Surrogate-model predictions

crystal  theory  remark  result
film of Fe (110) on TiAl-terminated Ti3AlC (111)  ML-estimated r2SCAN+rVV10  this method has passed no lab check, and failed one on pairs that react  ideal work of separation (W_sep) 4.76 J m-2
hexagonal Hf (10-10) on top of monoclinic Ta2Se3 (10-1)  ML-estimated r2SCAN+rVV10  -  separation work 2.04 J m-2
MAX-phase Ti2AlN (0001) on top of MAX-phase Ti2GaN (10-11)  ML-estimated r2SCAN+rVV10  -  separation work 4.15 J m-2
Pm-3m ErMg(111) on C2/c SrAl4O7(100)  ML-estimated r2SCAN+rVV10  this method failed a lab check: work of separation  separation work 1.77 J m-2